ML estimates for materials that may not exist (not simulated directly).

Calculations on an amorphous SiO2/HfO2 stack with an oxide layer whose cations are 50% germanium and 50% technetium with ML-r2SCAN (remark: a learned potential made the glass; this method failed a lab check; the HfO2 is largely crystalline) yield a threshold voltage shift ΔVth of -0.176 V.
Calculations on an amorphous SiO2/HfO2 stack with an oxide layer whose cations are 75% gadolinium and 25% tungsten with ML-r2SCAN (remark: a learned potential made the glass; this method failed a lab check; the HfO2 is largely crystalline) yield a threshold voltage shift ΔVth of -0.310 V.
Calculations on an amorphous SiO2/HfO2 stack with an oxide layer whose cations are 75% germanium and 25% aluminum with ML-r2SCAN (remark: a learned potential made the glass; this method failed a lab check; the HfO2 is largely crystalline) yield a threshold voltage shift ΔVth of 0.022 V.
With ML-r2SCAN, we obtain for amorphous SiO2/HfO2 with an oxide layer of 75% Ge and 25% Zr (remark: a learned potential made the glass; this method failed a lab check; the HfO2 is largely crystalline) a threshold voltage shift ΔVth of -0.076 V.
Calculations on an amorphous SiO2/HfO2 stack with an oxide layer whose cations are 50% barium and 50% calcium with ML-r2SCAN (remark: a learned potential made the glass; this method failed a lab check; the HfO2 is largely crystalline) yield a threshold voltage shift ΔVth of -1.181 V.
With ML-r2SCAN, we obtain for an amorphous SiO2/HfO2 stack with an oxide layer whose cations are 75% tantalum and 25% barium (remark: a learned potential made the glass; this method failed a lab check; the HfO2 is largely crystalline) a threshold voltage shift ΔVth of -0.550 V.
With ML-r2SCAN, we obtain for amorphous SiO2/HfO2 with an oxide layer of 50% Pr and 50% W (remark: a learned potential made the glass; this method failed a lab check; the HfO2 is largely crystalline) a threshold voltage shift ΔVth of -0.383 V.
Calculations on amorphous SiO2/HfO2 with an oxide layer of 75% Gd and 25% Lu with ML-r2SCAN (remark: a learned potential made the glass; this method failed a lab check; the HfO2 is largely crystalline) yield a threshold voltage shift ΔVth of -0.395 V.
Calculations on a-SiO2/YO_x/a-HfO2 with ML-r2SCAN (remark: a learned potential made the glass; this method failed a lab check; the HfO2 is largely crystalline) yield a threshold voltage shift ΔVth of -0.389 V.
With ML-r2SCAN, we obtain for an amorphous SiO2/HfO2 stack with an oxide layer whose cations are 75% calcium and 25% europium (remark: a learned potential made the glass; this method failed a lab check; the HfO2 is largely crystalline) a threshold voltage shift ΔVth of -0.768 V.
Calculations on an amorphous SiO2/HfO2 stack with an oxide layer whose cations are 75% tantalum and 25% lanthanum with ML-r2SCAN (remark: a learned potential made the glass; this method failed a lab check; the HfO2 is largely crystalline) yield a threshold voltage shift ΔVth of -0.264 V.
Calculations on an amorphous SiO2/HfO2 stack with an oxide layer whose cations are 50% tin and 50% tellurium with ML-r2SCAN (remark: a learned potential made the glass; this method failed a lab check; the HfO2 is largely crystalline) yield a threshold voltage shift ΔVth of -0.415 V.
Calculations on an amorphous SiO2/HfO2 stack with an oxide layer whose cations are 75% aluminum and 25% thallium with ML-r2SCAN (remark: a learned potential made the glass; this method failed a lab check; the HfO2 is largely crystalline) yield a threshold voltage shift ΔVth of -0.313 V.
With ML-r2SCAN, we obtain for an amorphous SiO2/HfO2 stack with an oxide layer whose cations are 75% praseodymium and 25% neodymium (remark: a learned potential made the glass; this method failed a lab check; the HfO2 is largely crystalline) a threshold voltage shift ΔVth of -0.608 V.
With ML-r2SCAN, we obtain for an amorphous SiO2/HfO2 stack with an oxide layer whose cations are 75% tantalum and 25% boron (remark: a learned potential made the glass; this method failed a lab check; the HfO2 is largely crystalline) a threshold voltage shift ΔVth of -0.211 V.
Calculations on an amorphous SiO2/HfO2 stack with an oxide layer whose cations are 75% yttrium and 25% europium with ML-r2SCAN (remark: a learned potential made the glass; this method failed a lab check; the HfO2 is largely crystalline) yield a threshold voltage shift ΔVth of -0.406 V.
Calculations on an amorphous SiO2/HfO2 stack with an oxide layer whose cations are 75% vanadium and 25% dysprosium with ML-r2SCAN (remark: a learned potential made the glass; this method failed a lab check; the HfO2 is largely crystalline) yield a threshold voltage shift ΔVth of -0.215 V.
With ML-r2SCAN, we obtain for an amorphous SiO2/HfO2 stack with an oxide layer whose cations are 75% barium and 25% strontium (remark: a learned potential made the glass; this method failed a lab check; the HfO2 is largely crystalline) a threshold voltage shift ΔVth of -1.325 V.
Calculations on amorphous SiO2/HfO2 with an oxide layer of 75% Ag and 25% Ca with ML-r2SCAN (remark: a learned potential made the glass; this method failed a lab check; the HfO2 is largely crystalline) yield a threshold voltage shift ΔVth of -0.977 V.
Calculations on an amorphous SiO2/HfO2 stack with an oxide layer whose cations are 75% lanthanum and 25% tellurium with ML-r2SCAN (remark: a learned potential made the glass; this method failed a lab check; the HfO2 is largely crystalline) yield a threshold voltage shift ΔVth of -0.617 V.
Calculations on amorphous SiO2/HfO2 with an oxide layer of 75% La and 25% V with ML-r2SCAN (remark: a learned potential made the glass; this method failed a lab check; the HfO2 is largely crystalline) yield a threshold voltage shift ΔVth of -0.502 V.
Calculations on a stack with Tm oxide between amorphous SiO2 and amorphous HfO2 at a coverage of 3.6×10¹⁴ cations/cm² with ML-r2SCAN (remark: a learned potential made the glass; this method failed a lab check; the HfO2 is largely crystalline) yield a threshold voltage shift ΔVth of -0.244 V.
Calculations on an amorphous SiO2/HfO2 stack with an oxide layer whose cations are 50% samarium and 50% tellurium with ML-r2SCAN (remark: a learned potential made the glass; this method failed a lab check; the HfO2 is largely crystalline) yield a threshold voltage shift ΔVth of -0.532 V.
With ML-r2SCAN, we obtain for an amorphous SiO2/HfO2 stack with an oxide layer whose cations are 75% lanthanum and 25% tin (remark: a learned potential made the glass; this method failed a lab check; the HfO2 is largely crystalline) a threshold voltage shift ΔVth of -0.525 V.